Formula & Method & Remark & Conduction-band offset ΔEc (barrier for electrons) [eV] \\
\hline
amorphous Dy2O3 on Ge & ML-r2SCAN with hybrid band edges & a learned potential made the glass; this method failed a lab check; 4f levels left out & 2.37 \\
a-TiZnO₃/4H-SiC & ML-r2SCAN with hybrid band edges & a learned potential made the glass; this method failed a lab check & -0.15 \\
amorphous Ga0.8Zr0.2O1.6 on InAlAs2 & ML-r2SCAN with hybrid band edges & a learned potential made the glass; this method failed a lab check & 0.19 \\
amorphous Hf0.6Y0.4O1.8 on GaAs & ML-r2SCAN with hybrid band edges & a learned potential made the glass; this method failed a lab check & 2.05 \\
a-Ta₀.₈Ba₀.₂O₂.₂/4H-SiC & ML-r2SCAN with hybrid band edges & a learned potential made the glass; this method failed a lab check & 0.36 \\
a-La₀.₉Y₀.₁O₁.₅/GaN & ML-r2SCAN with hybrid band edges & a learned potential made the glass; this method failed a lab check & 1.67 \\
amorphous Ga2Hf2O7 on GaN & ML-r2SCAN with hybrid band edges & a learned potential made the glass; this method failed a lab check & 1.34 \\
a-Al₀.₈Be₀.₂O₁.₄/1L-WSe₂ & ML-r2SCAN with hybrid band edges & a learned potential made the glass; this method failed a lab check & 1.63 \\